Surrogate-model predictions

A nearest-neighbor pair of a Ti_Si substitution and an As atom occupying a C site in 4H-SiC was studied in estimated HSE06, where its binding energy (positive if they attract) (As_C(+1) + Ti_Si(0) → As_C–Ti_Si(+1)) equals 0.46 eV.

Mn on Al's site next to Mn on Al's site in wurtzite AlN was studied in estimated HSE06, where its binding energy (positive if they attract) (Mn_Al(-1) + Mn_Al(0) → Mn_Al–Mn_Al(-1)) equals 0.44 eV.

One Re atom in place of a host W atom with Be substituting for W as its nearest neighbour in 2H-WSe2 was studied in ML-HSE06, where its fixed-charge binding energy (q = -1) equals 0.9 eV.

A complex of Li replacing a Hf atom and Zr replacing a Hf atom in monoclinic HfO2 was studied in estimated HSE06, where its binding energy with the Fermi level at the conduction band's bottom equals -0.02 eV.

Within ML-HSE06, the As-on-Zn substitution in the first coordination shell of substitutional Cl on the Te site in ZnTe in F-43m is found to have a pair binding energy at total charge +2 of 0.19 eV.

Fe on Be's site next to S on O's site in wurtzite BeO was studied in ML-predicted HSE06, where its complex binding energy with E_F at the conduction band's bottom equals 0.25 eV.

Mn on In's site next to W on In's site in CuAu-I ordered InGaAs2 in P-4m2 (an ordered alloy) was studied in estimated HSE06, where its pair binding energy at total charge +1 equals 0.6 eV.

Within ML-HSE06, a nearest-neighbor pair of Cd replacing a Hf atom and a Br_O substitution in HfZrO4 in Pc (an ordered alloy) is found to have a binding energy (positive if they attract) (between neutral defects) of 5.34 eV.

Within ML-predicted HSE06, the As_In-Hf_In complex in zinc-blende InP in F-43m is found to have a binding energy (attraction positive) for As_In(+1) + Hf_In(+1) → As_In–Hf_In(+2) of -0.18 eV.

A complex of a Sc_Ga substitution and a Ni interstitial in wurtzite GaN was studied in ML-predicted HSE06, where its energy lowering upon pairing, Sc_Ga(0) + Ni_i(+2) → Sc_Ga–Ni_i(+2) equals 0.25 eV.

B substituting for Si paired with an extra Na atom between lattice sites at nearest-neighbour distance in hafnon (HfSiO4) was studied in ML-HSE06, where its neutral binding energy equals 6.67 eV.

The V_Ga defect and the Ag-on-Ga substitution on neighbouring sites in monoclinic Ga2O3 was studied in ML-HSE06, where its binding energy (attraction positive) for Ag_Ga(-1) + v_Ga(-1) → Ag_Ga–v_Ga(-2) equals 0.46 eV.

A nearest-neighbor pair of selenium on the arsenic site and a fluorine atom occupying an arsenic site in zinc-blende AlAs was studied in estimated HSE06, where its binding energy (attraction positive) for F_As(-2) + Se_As(+1) → F_As–Se_As(-1) equals 1.16 eV.

Within ML-estimated HSE06, the F-on-O substitution in the first coordination shell of Sr at a site normally held by Ge in quartz-type GeO2 is found to have an energy released by the reaction F_O(+1) + Sr_Ge(-2) → F_O–Sr_Ge(-1) of 3.08 eV.

Within ML-predicted HSE06, substitutional B on the In site in the first coordination shell of an extra Cu atom between lattice sites in bixbyite In2O3 in Ia-3 is found to have a binding energy (Fermi level at the host's own trapped hole's level) of 0.75 eV.

A complex of a Mg_C substitution and interstitial Ni in diamond was studied in surrogate HSE06, where its charge-conserving binding energy for Mg_C(-1) + Ni_i(+1) → Mg_C–Ni_i(0) equals 4.17 eV.